Surrogate-model predictions

Formula  Functional  Remark  Result
film of In(101) on TlInTe$_{2}$(110)  ML-predicted r2SCAN+rVV10  this method failed a lab check: work of separation  work per unit area to separate the interface into two free surfaces 0.69 J/m²
film of Mg(10-11) on CuScS$_{2}$(11-20)  ML-predicted r2SCAN+rVV10  this method failed a lab check: work of separation  work per unit area to separate the interface into two free surfaces 1.06 J/m²
film of PdSe$_{2}$(001) on AgAlO$_{2}$(10-10)  ML-predicted r2SCAN+rVV10  -  work per unit area to separate the interface into two free surfaces 0.42 J/m²
film of NbAs$_{2}$(001) on V$_{2}$O$_{5}$(001)  ML-predicted r2SCAN+rVV10  this method failed a lab check: work of separation  work per unit area to separate the interface into two free surfaces 2.14 J/m²
film of NdHg(111) on TaSi$_{2}$(0001)  ML-predicted r2SCAN+rVV10  -  work per unit area to separate the interface into two free surfaces 2.54 J/m²
film of body-centered cubic W(110) on KPrS$_{2}$(10-14)  ML-predicted r2SCAN+rVV10  this method failed a lab check: work of separation  work per unit area to separate the interface into two free surfaces 1.27 J/m²
film of HfSi$_{2}$(010) on Zr$_{3}$GeO$_{8}$(101)  ML-predicted r2SCAN+rVV10  this method failed a lab check: work of separation  work per unit area to separate the interface into two free surfaces 2.17 J/m²
film of TiAl$_{3}$(001) on Nb$_{3}$Sn(100)  ML-predicted r2SCAN+rVV10  -  work per unit area to separate the interface into two free surfaces 3.61 J/m²
film of LaPd$_{3}$(111) on Er$_{2}$O$_{2}$Se(0001)  ML-predicted r2SCAN+rVV10  this method failed a lab check: work of separation  work per unit area to separate the interface into two free surfaces 1.21 J/m²
film of NiMnSb(100) on Mg$_{3}$NF$_{3}$(100)  ML-predicted r2SCAN+rVV10  this method failed a lab check: work of separation  work per unit area to separate the interface into two free surfaces 1.95 J/m²
film of PtAl(100) on Ta$_{2}$Se$_{3}$(10-1)  ML-predicted r2SCAN+rVV10  -  work per unit area to separate the interface into two free surfaces 0.92 J/m²
P21/c MoO2(100) on P63/mmc Hf(10-11)  ML-predicted r2SCAN+rVV10  -  work per unit area to separate the interface into two free surfaces 3.5 J/m²
film of YPd$_{3}$(100) on MoSi$_{2}$(001)  ML-predicted r2SCAN+rVV10  -  work per unit area to separate the interface into two free surfaces 4.09 J/m²
film of LiO(0001) on Ba$_{4}$Sb$_{2}$O(001)  ML-predicted r2SCAN+rVV10  -  work per unit area to separate the interface into two free surfaces 1.46 J/m²
R-3m KDyS2(10-14) on Fm-3m SrF2(110)  ML-predicted r2SCAN+rVV10  -  work per unit area to separate the interface into two free surfaces 0.86 J/m²
film of hexagonal MoTe$_{2}$(0001) on Ba$_{2}$BiSbO$_{6}$(11-20)  ML-predicted r2SCAN+rVV10  -  work per unit area to separate the interface into two free surfaces 0.32 J/m²
film of TaB(001) on WTe$_{2}$(001)  ML-predicted r2SCAN+rVV10  -  work per unit area to separate the interface into two free surfaces 1.27 J/m²
P63/mmc PdTe(0001) on P4/nmm Ba2OTe(001)  ML-predicted r2SCAN+rVV10  this method failed a lab check: work of separation  work per unit area to separate the interface into two free surfaces 0.88 J/m²
film of Cu$_{3}$Al(001) on MgS(100)  ML-predicted r2SCAN+rVV10  this method failed a lab check: work of separation  work per unit area to separate the interface into two free surfaces 0.71 J/m²
film of Fe(110) on Ru$_{2}$Si(001)  ML-predicted r2SCAN+rVV10  -  work per unit area to separate the interface into two free surfaces 4.29 J/m²
film of orthorhombic CaSnO$_{3}$(010) on SrBi$_{2}$Ta$_{2}$O$_{9}$(100)  ML-predicted r2SCAN+rVV10  -  work per unit area to separate the interface into two free surfaces 2.02 J/m²
Fm-3m MgO(100) on P-3m1 Li2CeP2(10-11)  ML-predicted r2SCAN+rVV10  -  work per unit area to separate the interface into two free surfaces 0.52 J/m²
film of FeSn(20-21) on MgTiO$_{3}$(01-12)  ML-predicted r2SCAN+rVV10  this method failed a lab check: work of separation  work per unit area to separate the interface into two free surfaces 1.09 J/m²
P6222 NbGe2(0001) on R-3c Fe2O3(0001)  ML-predicted r2SCAN+rVV10  this method failed a lab check: work of separation  work per unit area to separate the interface into two free surfaces 2.13 J/m²
film of Cu(100) on Cs$_{2}$TeCl$_{6}$(100)  ML-predicted r2SCAN+rVV10  this method failed a lab check: work of separation  work per unit area to separate the interface into two free surfaces 0.35 J/m²
film of Ca$_{4}$P$_{2}$O(001) on ZnF$_{2}$(110)  ML-predicted r2SCAN+rVV10  -  work per unit area to separate the interface into two free surfaces 1.1 J/m²
Fd-3m C(110) on Immm CsO(011)  ML-predicted r2SCAN+rVV10  -  work per unit area to separate the interface into two free surfaces 0.6 J/m²
P6/mmm TaB2(10-11) on Fm-3m TbAs(100)  ML-predicted r2SCAN+rVV10  -  work per unit area to separate the interface into two free surfaces 1.55 J/m²
film of TiRu(111) on Rh(111)  ML-predicted r2SCAN+rVV10  -  work per unit area to separate the interface into two free surfaces 4.72 J/m²
film of Ce(001) on W-ended W$_{2}$B(001)  ML-predicted r2SCAN+rVV10  this method has passed no lab check, and failed one on pairs that react  reversible work per unit area to separate the interface into two free surfaces 3.93 J/m²
film of NiSb$_{2}$(010) on SnO(001)  ML-predicted r2SCAN+rVV10  this method failed a lab check: work of separation  work per unit area to separate the interface into two free surfaces 0.44 J/m²
film of PrCd(100) on TaB$_{2}$(0001)  ML-predicted r2SCAN+rVV10  -  work per unit area to separate the interface into two free surfaces 3.77 J/m²